{"formula": "V2Sc2Zn15", "sg": "Fddd, no. 70", "xc": "ML-r2SCAN meta-GGA", "max. plasma freq. [eV]": 2.93}
{"formula": "Hf9Ti8Ni8Ge11", "sg": "Pmma, no. 51", "xc": "ML-r2SCAN meta-GGA", "max. plasma freq. [eV]": 2.33}
{"formula": "Y8MnIn32Co7", "sg": "Pmmn, no. 59", "xc": "ML-r2SCAN meta-GGA", "max. plasma freq. [eV]": 3.41}
{"formula": "CaPd8Pt4", "sg": "I4/mmm, no. 139", "xc": "ML-r2SCAN meta-GGA", "max. plasma freq. [eV]": 4.39}
{"formula": "Y3PdZr2Sn3", "sg": "P-62m, no. 189", "xc": "ML-r2SCAN meta-GGA", "max. plasma freq. [eV]": 3.23}
{"formula": "La6MgIr", "sg": "I4/mmm, no. 139", "xc": "ML-r2SCAN meta-GGA", "max. plasma freq. [eV]": 2.81}
{"formula": "Ta4WFe", "sg": "P4/mmm, no. 123", "xc": "ML-r2SCAN meta-GGA", "max. plasma freq. [eV]": 5.95}
{"formula": "ZrNb2", "sg": "C2/m, no. 12", "xc": "ML-r2SCAN meta-GGA", "max. plasma freq. [eV]": 5.32}
{"formula": "Th2Pd", "sg": "I4/mcm, no. 140", "xc": "ML-r2SCAN+rVV10", "max. plasma freq. [eV]": 4.13}
{"formula": "La3Ho3BiB4", "sg": "R3m, no. 160", "xc": "ML-r2SCAN+rVV10", "max. plasma freq. [eV]": 2.56}
{"formula": "W3Cu2Ir3", "sg": "Immm", "xc": "ML-r2SCAN meta-GGA", "max. plasma freq. [eV]": 5.50}
{"formula": "Sr3Pd2GaIn3", "sg": "P-62m, no. 189", "xc": "ML-r2SCAN meta-GGA", "max. plasma freq. [eV]": 4.38}
{"formula": "Nb2GaSb", "sg": "Cmce, no. 64", "xc": "ML-r2SCAN meta-GGA", "max. plasma freq. [eV]": 2.53}
{"formula": "V4Cr5Zr", "sg": "Pmc21, no. 26", "xc": "ML-r2SCAN meta-GGA", "max. plasma freq. [eV]": 3.94}
{"formula": "Zr4ScRu8", "sg": "R3", "xc": "ML-r2SCAN meta-GGA", "max. plasma freq. [eV]": 2.80}
{"formula": "BaSbSn2Pd", "sg": "Imm2, no. 44", "xc": "ML-r2SCAN meta-GGA", "max. plasma freq. [eV]": 4.37}